Properties predicted by machine learning for known or invented materials (not calculations)

We ran ML-hybrid DFT (HSE06) on Al<sub>2</sub>GeO<sub>4</sub> [Ama2, No. 40] and found that its normal-incidence reflectance below the band gap is 0.07. When Nb<sub>5</sub>BiO<sub>14</sub> (niobium bismuth oxide) [R3, No. 146] is calculated with ML-DFT (r2SCAN), the normal-incidence reflectance below the band gap is 0.17. We ran ML-DFT (r2SCAN) on MgTiPt2Bi2 [I-42d] and found that its normal-incidence reflectance below the band gap is 0.48. When Na<sub>2</sub>TiN<sub>2</sub> (sodium titanium nitride) [C2, No. 5] is calculated with ML-DFT (r2SCAN), the normal-incidence reflectance below the band gap is 0.14. When Pr3TaO4Br6 [P63/m] is calculated with ML-DFT (r2SCAN), the normal-incidence reflectance below the band gap is 0.12. When GdSiO<sub>3</sub> [P2<sub>1</sub>/c, No. 14] is calculated with ML-hybrid DFT (HSE06), the normal-incidence reflectance below the band gap is 0.09. When NaH5P2O6 [Cc] is calculated with ML-hybrid DFT (HSE06), the normal-incidence reflectance below the band gap is 0.040. When CaSi6N8 [Imm2] is calculated with ML-hybrid DFT (HSE06), the normal-incidence reflectance below the band gap is 0.12.